Bi(0001)/1L GeSe by ML-r²SCAN+rVV10 with HSE06 band edges (remark: this method failed a lab check) → E_c − E_F at the interface 0.96 eV
crystalline Nb3HfN4 on amorphous HfO2 by ML-r²SCAN (remark: a learned potential made the glass) → unrelaxed W_ad 2.02 J/m^2